Estimates for ideal, clean interfaces

With ML-r²SCAN+rVV10, we obtain for cubic HoTe(100) on cubic VN(100) an interface separation energy of 1.18 J m⁻².

Calculations on cubic Cu(110) on cubic LaMg2(110) with ML-r²SCAN+rVV10 yield an interface separation energy of 2.68 J m⁻².

With ML-r²SCAN+rVV10, we obtain for hexagonal TiSe(10-10) on cubic Xe(100) (remark: this method failed a lab check: work of separation) an interface separation energy of 0.14 J m⁻².

Calculations on tetragonal MoSi2(110) on hexagonal Cr2AlC(0001) with ML-r²SCAN+rVV10 yield an interface separation energy of 5.09 J m⁻².

With ML-r²SCAN+rVV10, we obtain for Pn-3m Cu2O(110) on I4/mmm Ba2ZrO4(001) an interface separation energy of 1.67 J m⁻².

Calculations on hexagonal Tc(10-10) on cubic Rb2PtCl6(110) with ML-r²SCAN+rVV10 (remark: this method failed a lab check: work of separation) yield an interface separation energy of 1.1 J m⁻².

With ML-r²SCAN+rVV10, we obtain for Fd-3m LaRu2(111) on I4/mmm In(001) an interface separation energy of 2.34 J m⁻².

Calculations on cubic ScRh3(100) on tetragonal NbP(001) with ML-r²SCAN+rVV10 yield an interface separation energy of 5.03 J m⁻².

With ML-r²SCAN+rVV10, we obtain for Fm-3m Ni(111) on P6/mmm BaAg5(0001) an interface separation energy of 2.53 J m⁻².

Calculations on cubic Fe(110) on tetragonal ScVO4(110) with ML-r²SCAN+rVV10 (remark: this method failed a lab check: work of separation) yield an interface separation energy of 1.78 J m⁻².

With ML-r²SCAN+rVV10, we obtain for tetragonal NbRu(111) on monoclinic CuAl(10-1) an interface separation energy of 4.46 J m⁻².

With ML-r²SCAN+rVV10, we obtain for cubic LaBi(100) on cubic YMg(111) an interface separation energy of 1.32 J m⁻².

Calculations on tetragonal MnPd(101) on hexagonal NiAs(10-11) with ML-r²SCAN+rVV10 yield an interface separation energy of 2.78 J m⁻².

Calculations on orthorhombic HfSi(110) on cubic SrPd2(100) with ML-r²SCAN+rVV10 yield an interface separation energy of 2.55 J m⁻².

Calculations on Pm-3m TmIn3(111) on I41md NbP(001) with ML-r²SCAN+rVV10 yield an interface separation energy of 3.2 J m⁻².

Calculations on hexagonal AlTi4N3(0001) on hexagonal Ti2InN(0001) with ML-r²SCAN+rVV10 yield an interface separation energy of 5.16 J m⁻².